Estimates, from a fitted model

compound | ML-estimated band gap [electron volts]
Sn₀.₆₆Co₀.₃₄O₂ | 1.72
Rb₂SnCl₅.₈₈Br₀.₁₂ | 4.30
P3̄1c AsLi(PSe₃)₂ | 1.84
Nb₂Al₃SnNO₁₂ | 3.80
LiAs₃PbO₉ | 3.98
K₂PbI₆ | 1.85
Sn₀.₉₆Mn₀.₀₄O₂ | 3.69
SN₀.₀₆O₁.₉₄ | 3.20
CaLi₄(NO₃)₂ | 3.27
Cmc21 Sr2YInS5 | 3.02
Ce0.5Yb1.5SnS5 | 1.56
Na₂In₂SiSe₆ | 2.64
KB₃P₂Se₁₀ | 2.52
P2₁/c CdLa₂IrO₆ | 0.73
Pr₀.₇₅Dy₀.₂₅SmO₃ | 4.74
Ce₀.₉₅Sm₀.₀₅O₂ | 3.20